Machine-learning estimates, not calculations

Al-site Cd complexed with Al-site In (Cd_Al–In_Al) in corundum (aluminum(III) oxide) was studied in estimated hybrid DFT (HSE06) (remark: shallow levels aren't counted), where its (0/-) thermodynamic transition level below the conduction band edge equals 7.01 eV. Migration of the N_O–Vac_O pair in hafnium(IV) oxide (P21/c) (monoclinic, singly positive) was studied in ML-DFT (r2SCAN), where its migration barrier equals 2.27 eV. Within surrogate hybrid DFT (HSE06), a Ga vacancy defect complexed with interstitial Li (Vac_Ga–Li_i) in gallium mononitride is found to have an E_b (energy cost of separating the pair) for Fermi level in the middle of the gap of 2.52 eV. Within surrogate hybrid DFT (HSE06), Si-site Sc complexed with C-site Se (Sc_Si–Se_C) in 4H-carborundum (remark: shallow levels aren't counted) is found to have a (+/0) thermodynamic transition level above the valence band edge of 2.96 eV. Within ML-estimated DFT (r2SCAN), Mo_i diffusion in tungsten(IV) sulfide (P63/mmc) (bulk 2H, triply positive) is found to have a migration barrier of 1.44 eV. Within surrogate DFT (r2SCAN), Nb migration by the interstitial mechanism in Y2O3 (Ia-3) (bixbyite, charge +5) is found to have a migration barrier of 2.05 eV. Substitutional Ag complexed with interstitial Cr (Ag_Si–Cr_i) in elemental silicon was studied in estimated hybrid DFT (HSE06), where its E_b (energy cost of separating the pair) for Ag_Si^{-} + Cr_i^{+} → (Ag_Si-Cr_i)^{0} equals 1.41 eV. Zr-site Nb complexed with interstitial vanadium in monoclinic zirconium(IV) oxide (P21/c) was studied in estimated hybrid DFT (HSE06), where its E_b (energy cost of separating the pair) for Nb_Zr^{-} + vanadium_i^{-} → (Nb_Zr-vanadium_i)^{2-} equals 0.37 eV. Within ML-hybrid DFT (HSE06), interstitial C next to interstitial vanadium (V, which isn't a vacancy) in beta-Si3N4 (P63/m) is found to have an E_b (energy cost of separating the pair) for C_i^{0} + vanadium_i^{2+} → (C_i-vanadium_i)^{2+} of 1.43 eV. Hf on Ga's site next to Se on As's site in zinc-blende GaAs (F-43m) was studied in surrogate hybrid DFT (HSE06), where its E_b (energy cost of separating the pair) for neutral pair from neutral constituents equals 0.14 eV. Within ML-estimated hybrid DFT (HSE06), In-site As complexed with a P vacancy defect (As_In–Vac_P) in indium monophosphide (remark: shallow levels aren't counted) is found to have a (3+/2+) thermodynamic transition level above the valence band edge of 0.08 eV. Within ML-estimated DFT (r2SCAN), Ag_i diffusion in boron monoarsenide (F-43m) (zinc-blende, net charge 0) is found to have a migration barrier of 0.99 eV. Hf-site Na complexed with antisite Zr on the O sublattice (Na_Hf–Zr_O) in ordered Hf0.5Zr0.5O2 (Pc) (an ordered alloy) was studied in estimated hybrid DFT (HSE06), where its E_b (energy cost of separating the pair) for neutral pair from neutral constituents equals 8.99 eV. O-site P complexed with O-site Te (P_O–Te_O) in rutile germanium(IV) oxide (P42/mnm) was studied in ML-estimated hybrid DFT (HSE06) (remark: shallow levels aren't counted), where its (0/-) thermodynamic transition level above the valence band edge equals 2.5 eV. Within ML-estimated hybrid DFT (HSE06), F on O's site next to Nb on Mg's site in MgO (Fm-3m) is found to have an E_b (energy cost of separating the pair) for F_O^{+} + Nb_Mg^{+} → (F_O-Nb_Mg)^{2+} of -0.38 eV. Hf-site Lu complexed with the Si self-interstitial (Lu_Hf–Si_i) in hafnium(IV) silicate (I41/amd) was studied in ML-predicted hybrid DFT (HSE06) (remark: shallow levels aren't counted), where its (2-/3-) thermodynamic transition level above the valence band edge equals 6.08 eV. Cu on Ti's site next to Mg on Ti's site in anatase TiO2 (I41/amd) was studied in ML-estimated hybrid DFT (HSE06) (remark: shallow levels aren't counted), where its (+/0) thermodynamic transition level above the valence band edge equals 0.77 eV. Ga-site Be complexed with interstitial Ni (Be_Ga–Ni_i) in beta-gallium sesquioxide was studied in surrogate hybrid DFT (HSE06), where its E_b (energy cost of separating the pair) for neutral pair from neutral constituents equals 3.22 eV. Within surrogate hybrid DFT (HSE06), Cu-site C complexed with O-site N (C_Cu–N_O) in cuprite red copper oxide is found to have an E_b (energy cost of separating the pair) for neutral pair from neutral constituents of 2.38 eV. Within surrogate hybrid DFT (HSE06), Sn-site Li complexed with Sn-site Zr (Li_Sn–Zr_Sn) in tetragonal tin(II) oxide is found to have an E_b (energy cost of separating the pair) for Li_Sn^{-} + Zr_Sn^{0} → (Li_Sn-Zr_Sn)^{-} of 0.02 eV. Within ML-hybrid DFT (HSE06), Lu on Ga's site next to interstitial N in zinc-blende GaP (F-43m) is found to have an E_b (energy cost of separating the pair) for Lu_Ga^{0} + N_i^{-} → (Lu_Ga-N_i)^{-} of 0.45 eV. Interstitial N next to interstitial Ni in rutile SnO2 (P42/mnm) was studied in estimated hybrid DFT (HSE06), where its E_b (energy cost of separating the pair) for neutral pair from neutral constituents equals 1.54 eV. Within ML-estimated DFT (r2SCAN), Fe_i diffusion in carbon (Fd-3m) (diamond-cubic, singly positive) is found to have a migration barrier of 1.29 eV. Within estimated hybrid DFT (HSE06), Si-site Fe complexed with Si-site Hf (Fe_Si–Hf_Si) in alpha-quartz silicon(IV) oxide (P3221) is found to have an E_b (energy cost of separating the pair) for Fe_Si^{-} + Hf_Si^{0} → (Fe_Si-Hf_Si)^{-} of -0.01 eV. Within surrogate hybrid DFT (HSE06), Ge-site Fe complexed with Si-site In (Fe_Ge–In_Si) in zinc-blende Si0.5Ge0.5 (an ordered alloy) is found to have an E_b (energy cost of separating the pair) for neutral pair from neutral constituents of 0.86 eV. Within ML-estimated DFT (r2SCAN), Se migration by the vacancy mechanism in ZnO (P63mc) (wurtzite, on O's site, paired with a vacancy of O, charge 0) is found to have a migration barrier of 2.71 eV. Within surrogate hybrid DFT (HSE06), In-site Nb complexed with an O vacancy defect (Nb_In–Vac_O) in indium gallium zinc oxide (P2/m) (an ordered alloy) is found to have an E_b (energy cost of separating the pair) for neutral pair from neutral constituents of -0.2 eV. Interstitial Cu complexed with interstitial Mn (Cu_i–Mn_i) in c-boron nitride was studied in ML-estimated hybrid DFT (HSE06) (remark: shallow levels aren't counted), where its (4+/3+) thermodynamic transition level above the valence band edge equals 0.4 eV. Nb on Mo's site next to a vacancy of Mo in 2H-MoS2 (P63/mmc) was studied in ML-estimated hybrid DFT (HSE06) (remark: shallow levels aren't counted), where its (2-/3-) thermodynamic transition level above the valence band edge equals 1.21 eV. Within surrogate DFT (r2SCAN), S_i diffusion in tungsten(IV) selenide (P63/mmc) (bulk 2H, doubly positive) is found to have a migration barrier of 1.22 eV. Within ML-hybrid DFT (HSE06), N-site As complexed with Al-site Li (As_N–Li_Al) in aluminium nitride is found to have an E_b (energy cost of separating the pair) for Fermi level at the conduction band minimum of 0.43 eV. Re on Zr's site next to interstitial vanadium (V, which isn't a vacancy) in ZrSiO4 (I41/amd) was studied in estimated hybrid DFT (HSE06), where its E_b (energy cost of separating the pair) for Re_Zr^{0} + vanadium_i^{0} → (Re_Zr-vanadium_i)^{0} equals 1.75 eV.